Surrogate-model predictions

At the estimated r2SCAN+rVV10 level, D03 LaMg3(110)/β-Ta2N(10-10) shows a work of separation W_sep of 2.94 J m-2.

According to estimated r2SCAN+rVV10, hexagonal LaZn5(11-21)/tetragonal Nb4N5(001) has a work of separation W_sep of 2.15 J m-2.

At the estimated r2SCAN+rVV10 level, orthorhombic Pd2B(101)/orthorhombic calcium hydride (001) (remark: this method failed a lab check: work of separation) shows a work of separation W_sep of 1.38 J m-2.

At the estimated r2SCAN+rVV10 level, cubic CoGa(110)/cubic silicon(111) (remark: this method failed a lab check: work of separation) shows a work of separation W_sep of 2.64 J m-2.

According to estimated r2SCAN+rVV10, FeSi-type PdGa(100)/orthorhombic Sr3GeO(010) (remark: this method failed a lab check: work of separation) has a work of separation W_sep of 1.53 J m-2.

According to estimated r2SCAN+rVV10, GdFeO3-type SRO(010)/tetragonal zirconium trialuminide (001) has a work of separation W_sep of 4.82 J m-2.

At the estimated r2SCAN+rVV10 level, rock-salt niobium nitride (100)/orthorhombic BaSiN2(010) (remark: this method failed a lab check: work of separation) shows a work of separation W_sep of 0.55 J m-2.

At the estimated r2SCAN+rVV10 level, I4/mcm Nb5Ge3(110) on Fd-3m YNi2(110) shows a work of separation W_sep of 4.01 J m-2.

At the estimated r2SCAN+rVV10 level, orthorhombic germanium difluoride (011)/cubic indium arsenide (110) shows a work of separation W_sep of 0.28 J m-2.

According to estimated r2SCAN+rVV10, I4/mcm BaTe2(112) on Pnma SnS(100) has a work of separation W_sep of 0.41 J m-2.

At the estimated r2SCAN+rVV10 level, body-centered cubic sodium(110)/cubic bismuth stannate (110) (remark: this method failed a lab check: work of separation) shows a work of separation W_sep of 1.51 J m-2.

According to estimated r2SCAN+rVV10, cubic LaZn(100)/zinc-blende boron nitride (100) (remark: this method failed a lab check: work of separation) has a work of separation W_sep of 3.77 J m-2.

According to estimated r2SCAN+rVV10, tetragonal BaNb7O9(001)/cubic BaMoO3(111) has a work of separation W_sep of 1.76 J m-2.

At the estimated r2SCAN+rVV10 level, Fm-3m Rh(100) on I-42d ZnSnP2(100) (remark: this method failed a lab check: work of separation) shows a work of separation W_sep of 3.34 J m-2.

At the estimated r2SCAN+rVV10 level, monoclinic Cu6Sn5(001)/silicon carbide (110) [F-43m] (remark: this method failed a lab check: work of separation) shows a work of separation W_sep of 2.14 J m-2.

At the estimated r2SCAN+rVV10 level, tetragonal SrGa4(103)/orthorhombic Ba2ZnBi2(110) (remark: this method failed a lab check: work of separation) shows a work of separation W_sep of 0.87 J m-2.

According to estimated r2SCAN+rVV10, α-Ti3AlC2(0001)/rhombohedral Pt3Te4(0001) has a work of separation W_sep of 2.66 J m-2.

At the estimated r2SCAN+rVV10 level, vanadium(110) on a dimolybdenum nitride (101) substrate (remark: this method has passed no lab check, and failed one on pairs that react) shows a work of separation W_sep of 5.71 J m-2.

According to estimated r2SCAN+rVV10, Pm-3m YPd3(100) on Fm-3m NiO(100) (remark: this method failed a lab check: work of separation) has a work of separation W_sep of 1.72 J m-2.

At the estimated r2SCAN+rVV10 level, α-V3S(101)/L12 VRh3(111) shows a work of separation W_sep of 4.11 J m-2.

At the estimated r2SCAN+rVV10 level, tetragonal rubidium azide (100)/tetragonal barium triselenide (100) shows a work of separation W_sep of 0.28 J m-2.

According to estimated r2SCAN+rVV10, monoclinic zirconium tritelluride (001)/β-Co(100) has a work of separation W_sep of 1.45 J m-2.

According to estimated r2SCAN+rVV10, Fd-3m Si(110) on R-3m NaN3(11-20) has a work of separation W_sep of 0.86 J m-2.

At the estimated r2SCAN+rVV10 level, hexagonal zirconium diboride (10-11)/orthorhombic BaAg2(011) shows a work of separation W_sep of 1.74 J m-2.

At the estimated r2SCAN+rVV10 level, cubic lutetium monosulfide (100)/hexagonal palladium monotelluride (0001) shows a work of separation W_sep of 2.12 J m-2.

At the estimated r2SCAN+rVV10 level, tetragonal nickel fluoride (110)/β-Li3Sb(110) shows a work of separation W_sep of 1.29 J m-2.

According to estimated r2SCAN+rVV10, orthorhombic zinc orthostannate (001) [spinel (100)]/cubic TiPtGe(110) has a work of separation W_sep of 2.61 J m-2.

At the estimated r2SCAN+rVV10 level, trigonal Ni2In3(10-10)/D0a Cu3Al(021) shows a work of separation W_sep of 3.13 J m-2.

At the estimated r2SCAN+rVV10 level, I4/m Nb5Se4(110) on P4/nmm ZrSiSe(001) shows a work of separation W_sep of 0.67 J m-2.

According to estimated r2SCAN+rVV10, Pnma TiSi(110) on Fm-3m Ag(111) has a work of separation W_sep of 2.03 J m-2.

At the estimated r2SCAN+rVV10 level, trigonal dititanium oxide (01-11)/tantalum nitride (10-11) [P-6m2] shows a work of separation W_sep of 3.67 J m-2.

According to estimated r2SCAN+rVV10, Fm-3m Rh(100) on P4/nmm TaMoN(001) has a work of separation W_sep of 3.16 J m-2.